Machine-learning estimates, not calculations

hexagonal MnSb(10$\bar{1}$0)/cubic GaAs(110) junction
functional: ML-estimated r²SCAN+rVV10
remark: this method failed a lab check: work of separation
ideal work of separation: 1.3 J m⁻²

cubic LiZnN(100)/cubic BaTe(100) junction
functional: ML-estimated r²SCAN+rVV10
ideal work of separation: 0.7 J m⁻²

monoclinic Pt$_3$Si(10$\bar{1}$)/orthorhombic BaSiN$_2$(010) junction
functional: ML-estimated r²SCAN+rVV10
remark: this method failed a lab check: work of separation
ideal work of separation: 1.7 J m⁻²

I4/mcm Ni2B(101) on Pm-3m BaMoO3(100)
functional: ML-estimated r²SCAN+rVV10
ideal work of separation: 2.3 J m⁻²

hexagonal Hf$_5$Si$_3$(10$\bar{1}$0)/cubic Y$_2$O$_3$(110) junction
functional: ML-estimated r²SCAN+rVV10
remark: this method failed a lab check: work of separation
ideal work of separation: 2.1 J m⁻²

cubic LaZn(110)/tetragonal TiAl(110) junction
functional: ML-estimated r²SCAN+rVV10
ideal work of separation: 2.3 J m⁻²

orthorhombic Sr$_2$Nb$_2$O$_7$(010)/tetragonal CuAlSe$_2$(101) junction
functional: ML-estimated r²SCAN+rVV10
ideal work of separation: 0.6 J m⁻²

trigonal SrZn$_2$P$_2$(10$\bar{1}$1)/cubic Ge(110) junction
functional: ML-estimated r²SCAN+rVV10
ideal work of separation: 0.7 J m⁻²